Estimates, from a fitted model

# ML-estimated shear modulus [GPa]; ML-estimated formation energy [eV/atom]; ML-estimated bulk modulus [GPa]; ML-estimated room-temperature thermal conductivity [W/(m K)]; ML-estimated highest Γ-point phonon frequency [cm-1]
AlNi2B2 | 100, -0.37, 191, 33.5, 780
Tl0.97Rb0.03F | 9, -1.72, 20.2, 0.82, 240
CoS1.78Se0.22 | 59, -0.53, 96, 6.1, 410
HfH4C2 | 35, -0.32, 61, 4.53, 2800
TaBTi | 150, -0.66, 216, 45.2, 620
Na2AsF7 | 11, -2.63, 23.2, 1.78, 730
Y1.8Sm0.2O3 | 66, -3.93, 147, 6.1, 620
Si5Al2Co2Zn3O18 | 52, -2.70, 139, 3.22, 1100
Pd2MnSi [Fm-3m] | 38, -0.57, 151, 23.2, 260
YS2 | 42, -2.00, 84, 2.88, 420
Fe2BS | 80, -0.40, 161, 12.7, 660
GeC [F-43m] | 170, 0.11, 201, 623, 720
Nb2PrS | 46, -0.91, 118, 11.9, 330
AlTa [Pm-3m] | 80, -0.27, 166, 32.1, 350
SrHfB2O6 | 53, -3.25, 110, 4.74, 1300
K0.36Sr0.64Fe2As2 | 34, -0.52, 61, 2.54, 280
Zr0.3Nb0.7C0.964 | 200, -0.84, 270, 34.8, 640
Zr3GeC2 | 120, -1.02, 177, 27.0, 600
Sr3HoB2 | 15, -0.24, 29.3, 5.00, 420
Ca3As4Mo | 25, -0.89, 49.3, 2.08, 320
K2Rb3TcI9 | 5.0, -1.20, 10.7, 0.458, 180
Yb0.97Cd0.03 | 11, -0.05, 18.0, 1.40, 120
GaLuSi | 57, -0.62, 92, 22.5, 340
SeF6 | 4.3, -1.62, 6.9, 1.47, 840